Estimates, from a fitted model

# ML-estimated bandgap [electron volts]; ML-estimated melting point [kelvins]; ML-estimated bulk modulus [GPa]
monoclinic double perovskite GdTaSr2O6: 4.6 2600 143
Na0.04Li2.96Bi (Fm-3m): 0.68 1000 28.3
Al0.8Ga0.2N4S4F3 (P21/c, No. 14): 3.2 430 11.8
La3GeSbS7 (P63): 2.3 1500 55
Ce2H16SN3O6F9 (C2/m, No. 12): 4.8 570 32.2
Zr0.84Ti0.16S3: 1.7 1400 44.8
Nb2Rb3AsS11: 2.0 930 18.5
AsPO (P21/c, No. 14): 2.3 770 19.3
MoMgCa2O6: 2.7 2100 140
InBi2ClO4: 2.4 1300 75
Ta2MgPb3O9: 3.7 1600 111
ScKRb2I6 (Fm-3m, No. 225): 2.8 870 11.9
BeLi2GeO4: 6.4 1700 102
MgTe0.9S0.1: 3.3 1400 41.2
CrSi1.98Ga0.02 (P6222, No. 180): 0.45 1700 172
Ca3LiBa3P7O24: 7.7 1500 66
Ga6SnGe2O14: 4.4 1500 132
Ag2PdS2: 0.66 1000 69
BaCaMo2O8: 4.4 1700 64
Yb0.98Ca0.02Cd2As2: 0.68 1300 59
Rh2HgCdSe5: 0.76 1300 74
PbNa2Br3Cl3: 2.6 560 16.5
Zn2Y2GeO7: 4.5 1900 145
Mg2SbN3: 2.8 1600 116
Na0.5Ge0.2Si0.8S4Pb1.75: 2.2 1000 32.7
BaV0.2Ti1.8O5 (Pnma, No. 62): 2.9 1800 118
CuIn3Tl2Se6 (C2/c, No. 15): 1.3 960 29.7
Ga1.6Sb0.4Te0.15: 0.79 610 48.8
Ca0.95Sr0.05SbS2N: 2.0 1100 43.3
Ce2Al0.066Ga0.264SbS5: 1.7 1500 56
FeIn2AlO6: 2.5 1800 204
K3Ce2Tl3Se7: 1.5 1100 25.6